Estimates for ideal, clean interfaces

Formula, Theory, Remark, Ideal work of separation (W_sep) [J/m2]
RuB₂(110) on a LaSeF(101̄2) substrate, ML-predicted r2SCAN+rVV10, this method failed a lab check: work of separation, 1.3
AgBr(111) on a KErS₂(0001) substrate, ML-predicted r2SCAN+rVV10, -, 0.96
ZrRu(100) on a WSi₂(101) substrate, ML-predicted r2SCAN+rVV10, -, 5
NiMnSb(110) on a LaScO₃(100) substrate, ML-predicted r2SCAN+rVV10, this method failed a lab check: work of separation, 1.91
TbZn(111) on a PdHg(101) substrate, ML-predicted r2SCAN+rVV10, -, 2.59
NiB(010) on a CuTe(001) substrate, ML-predicted r2SCAN+rVV10, -, 0.76
YCrO₃(100) on a rhombohedral LaAlO₃(101̄4) substrate, ML-predicted r2SCAN+rVV10, -, 3.44
Fm-3m Pt(100) on P-43m Cu3NbSe4(100), ML-predicted r2SCAN+rVV10, this method failed a lab check: work of separation, 1.79